Properties predicted by machine learning for possibly hypothetical materials:

## AgInSe2 [Pna21], (010) surface
ML-r2SCAN+rVV10 results
E_vac − E_VBM: 5.82 eV

## scheelite-type KRuO4(114) slab
ML-r2SCAN+U results
E_vac − E_VBM: 5.66 eV

## CaSiO3(010) slab [P21/c]
ML-r2SCAN+rVV10 results
E_vac − E_VBM: 6.10 eV

## InVCl3 [P63cm], (11-20) surface
ML-r2SCAN+rVV10 results
E_vac − E_VBM: 4.95 eV

## ScNbO4(100) slab [Pnma]
ML-r²SCAN results
E_vac − E_VBM: 7.82 eV

## Na6PuWSe6S2(110) slab [Pna21]
ML-r²SCAN results
E_vac − E_VBM: 4.76 eV

## GaSbO4 [Cmmm], (010) surface
ML-r²SCAN results
E_vac − E_VBM: 8.07 eV

## HfTa2O7(010) slab [Ima2]
ML-r²SCAN results
E_vac − E_VBM: 7.57 eV